| Crystal | Space group | Case | Method | Remark | Result |
|---|---|---|---|---|---|
| Mg2Ta2V2O9 (magnesium tantalum vanadium oxide) | C2/m, monoclinic | - | ML-r2SCAN | - | G 65 GPa |
| TaTe | P63/mmc | (100) surface | ML-r²SCAN+rVV10 | - | E_vac − EF 4.23 eV |
| a-(Nb2O5)0.82(La2O3)0.18 | - | - | ML-r²SCAN with HSE06's shift | a learned potential made the glass; this method failed a lab check | predicted band gap energy by the Tauc method 4.27 eV |
| ZnGa3Si4O8 | P21/c | - | ML-r²SCANh | without LO-TO splitting | highest optical phonon frequency at Γ 1036 1/cm |
| RuSb2 (ruthenium diantimonide) | Cmce, orthorhombic | ruthenium–antimony anti-site defect pair, charge: 0 | ML-r²SCAN+rVV10 | - | E_f (close antisite pair) 4.39 eV |
| Sc4SiO3 | I4/mmm | (111) surface | ML-r2SCAN | - | surface formation energy 1.18 J/m2 |
| junction between Ga0.1875In0.8125As and In0.1875Al0.3125Ga0.5P (substrate: InP(001)) | - | - | ML-HSE06 + spin-orbit coupling | this method failed a lab check | valence band step from the second layer to the first layer 0.37 eV |
| ordered ZnGe0.5Si0.5P2 | I-4, tetragonal | zinc-site bismuth | ML-HSE06 | further charges may be stable | (+1/0) defect level above the top of the valence band 1.59 eV |
| a-(ZnO)0.9(TeO2)0.1 | - | - | ML-r²SCAN+rVV10 | a learned potential made the glass | Young's modulus 82 GPa |
| amorphous Sb28Ga22Se50 | - | - | ML-r²SCAN+D3 | a learned potential made the glass | formation energy per atom (ΔEf) -0.35 eV/atom |
| Cs2Li2ScNiCl7 | P-3m1, trigonal | - | ML-r²SCAN+U+rVV10 | - | B0 24.3 GPa |
| Ba2Nb5O9(001) grown on ZrSe2(0001) | - | - | ML-r²SCAN+rVV10 | this method failed a lab check | separation work 1.12 J/m2 |
| GeCl4 (germanium tetrachloride) | Cmmm, orthorhombic | - | ML-HSE06 | - | predicted Eg 5.02 eV |
| amorphous Ge40Sb21Te39 | - | - | ML-r²SCAN+D3 | a learned potential made the glass | formation energy per atom (ΔEf) 0.06 eV/atom |
| ZrAl2Ga6Ni4Rh3 | Fm-3m, cubic | - | ML-r²SCAN+rVV10 | - | G 57 GPa |
| Mg7Ag14SnPt8Au7 | P1, triclinic | - | ML-r2SCAN | - | G 37.4 GPa |
| AuSn(0001)/P(010) stack | - | - | ML-r²SCAN+rVV10 with HSE06 band edges | this method failed a lab check | n-type barrier height 0.27 eV |
| KScO2 (potassium scandium oxide) | Ima2, orthorhombic | - | ML-r²SCAN+rVV10 | - | predicted Eg 4.06 eV |
| a-Sn14Ge8Te78 (at.%) | - | - | ML-r²SCAN+rVV10 | a learned potential made the glass | formation energy per atom (E_form) 0.03 eV/atom |
| a-SiO2/a-HfO2 (oxide layer: 75% V + 25% Ga) | - | - | ML-r2SCAN | a learned potential made the glass; this method failed a lab check; the HfO2 is largely crystalline | Vth shift -0.105 V |
| intermetallic PrCd3 | Fm-3m, cubic | - | ML-r2SCAN | - | plasma energy ħω_p 5.32 eV |
| Dy2H10CdCl4N2(001) surface | P2_1/c, monoclinic | from the bulk band edges | ML-r²SCAN+rVV10 | 4f levels left out | ionization potential 6.33 eV |
| V3Pt/Ge(100) stack | - | - | ML-r2SCAN | - | interfacial energy γ 0.98 J/m2 |
| Zn11NiMo6W6O48 | P2_1/c, monoclinic | - | ML-r²SCANh | - | predicted Eg 3.68 eV |